Properties predicted by machine learning for known or invented materials (not calculations).

La5Se4Zn in No. 87 by ML-r2SCAN+rVV10 => shear elastic modulus 34.7 GPa
La0.5Bi0.5Ga0.5In0.5O3/Ba0.5Pb0.5Hf0.25Ti0.75O3 heterostructure, strained to Sr0.5Pb0.5SnO3 (001) by an ML model of a dielectric-dependent hybrid+SOC (remark: this method failed a lab check) => valence band offset (La0.5Bi0.5Ga0.5In0.5O3 relative to Ba0.5Pb0.5Hf0.25Ti0.75O3) 0.05 eV
Gd2O7Ti2 pyrochlore (110) by ML-r2SCAN => IP 5.94 eV
Y4Bi2PTe in P2/m by ML-r2SCAN+rVV10 => K0 69 GPa
Co3IrSc2 in No. 166 by ML-r2SCAN, quasi-harmonic to first order => direction-averaged linear expansion coefficient αL(300 K) computed with the r2SCAN functional 9.8 ppm/°C
CrIrO6Sn in No. 1, temperature: 300 K by ML-r2SCAN+U => isotope-pure lattice thermal conductivity (LTC) 21.7 W/m·K
Pd(001)/ThO2(111) stack by ML-r2SCAN+rVV10 with HSE06 band edges => ΦBn 3.06 eV
ordered Cs0.5Rb0.5Cr2RhO8 in No. 2 by ML-HSE06 => estimated Eg 2.11 eV
K(110) on NiSi(111) (MnP structure) by ML-r2SCAN+rVV10 (remark: this method failed a lab check) => separation work 1.31 J/m^2
α-V3S(100)/tetragonal CsN3(100) stack by ML-r2SCAN+rVV10 with HSE06 band edges (remark: this method failed a lab check) => ΦBn 1.89 eV
Fe5O12Sm3 in No. 230 by ML-r2SCAN+U => K0 164 GPa
AlH11N14O4 in No. 125 by ML-r2SCAN+rVV10 => electron effective mass m* 6.1 mₑ
Ni6P3Si3Sr4Zr2 in No. 35 by ML-r2SCAN, quasi-harmonic to first order => direction-averaged linear expansion coefficient αL(300 K) computed with the r2SCAN functional 11.4 ppm/°C
cubic YP(100)/hexagonal WSe2(0001) stack by ML-r2SCAN+rVV10 with HSE06 band edges (remark: this method failed a lab check) => ΦBn 0.45 eV
R-3m RbNdS2(0001) on 4H SiC(0001)B, fit 2 by ML-r2SCAN+rVV10 (remark: this method failed a lab check) => ideal work of separation (W_sep) 0.34 J/m^2
O21P6ThTi2 in No. 1 by ML-r2SCAN => effective mass (holes) 19.4 mₑ
In0.375Al0.375Ga0.25As/Si0.875Ge0.0625Sn0.0625 heterostructure, strained to In0.125Ga0.875As (001) by ML-HSE06+SOC (remark: this method failed a lab check) => valence band offset (In0.375Al0.375Ga0.25As relative to Si0.875Ge0.0625Sn0.0625) -0.17 eV
CoS2Ti6 (10-10) in No. 189 by ML-r2SCAN => γ_surf 1.66 J/m^2
amorphous SiO2/HfO2 with an oxide layer of 75% C and 25% Ti by ML-r2SCAN (remark: a learned potential made the glass; this method failed a lab check; the HfO2 is largely crystalline) => threshold voltage shift -0.407 V
Ga2NTa3 in No. 213, neutral nitrogen vacancy, N-rich conditions by ML-r2SCAN => formation enthalpy 2.62 eV
InP0.875Sb0.125/In0.5Al0.3125Ga0.1875As on InP(001) by ML-HSE06+SOC (remark: this method failed a lab check) => valence band offset (InP0.875Sb0.125 relative to In0.5Al0.3125Ga0.1875As) 0.08 eV
CaFe2MgO5 in No. 63 by ML-r2SCAN+U (remark: without LO-TO splitting) => highest Γ-point phonon frequency 694 cm⁻¹
SnO monolayer/MoSi2(110) interface by ML-r2SCAN+rVV10 => Wad (unrelaxed) 1.30 J/m^2
film of Mo8P5 on GaN(000-1) by ML-r2SCAN with HSE06 band edges (remark: this method failed a lab check) => ΦBn 0.64 eV